Calculated results with some random noise added

At the approximate r2SCAN level, Sb_Si bound to a nearest-neighbour Si vacancy carrying total charge +1 in SiC [P63mc] (4H, unpaired electrons: 2) shows a hopping barrier for long-range diffusion (within the (0 0 1) plane) of 6.27 eV.
At the approximate r2SCAN level, the Pt interstitial in charge state 0 in θ-Al2O3 shows a rate-limiting migration barrier (along [0 1 0]) of 0.59 eV.
At the approximate HSE06 level, a vacancy on the nitrogen site beside a carbon atom occupying a nitrogen site in wurtzite AlN [P63mc] shows an energy of the +2/+1 transition above the valence band top of 1.51 eV.
According to approximate HSE06, S substituting for O paired with W in place of one Hf atom in m-HfO2 (remark: some electrons of S_O–W_Hf(-3) may be the host's own; some electrons of S_O–W_Hf(-4) may be the host's own; a level of S_O–W_Hf may be missing) has a transition level above valence band (-3/-4) of 5.42 eV.
At the approximate HSE06 level, the nearest-neighbour pair of one In atom in place of a host Ga atom and one Ga atom in an interstitial position in wurtzite GaN [P63mc] (remark: the host may rearrange around In_Ga–Ga_i(-1)) shows an energy released by the reaction In_Ga(0) + Ga_i(+1) + 2 e⁻ → In_Ga–Ga_i(-1) of 0.5 eV.
At the approximate HSE06 level, a complex of carbon replacing a silicon atom and a missing silicon atom in beta-Si3N4 (remark: the host may rearrange around C_Si–v_Si(-1); the host may rearrange around C_Si–v_Si(-2); C_Si–v_Si can rearrange into a lower defect) shows a thermodynamic -1/-2 level above the valence band of 2.45 eV.
According to approximate HSE06, substitutional La on the Hf site immediately neighbouring substitutional N on the O site in zircon-type HfSiO4 (remark: La_Hf–N_O(+1) has rearranged away from the named sites; the host may rearrange around La_Hf–N_O(+1); the host may rearrange around La_Hf–N_O(+3)) has a transition level above valence band (+3/+1) of 1.21 eV.
At the approximate HSE06 level, the first-neighbour pair formed by the F_i defect and substitutional Sn on the Si site in α-quartz SiO2 (remark: Sn_Si–F_i can rearrange into a lower defect) shows a thermodynamic 0/-1 level above the valence band of 1.76 eV.